At the ML-r2SCAN meta-GGA level, RaY2CuRhSe6 (Pnma) shows a shear modulus of elasticity of 27.7 GPa.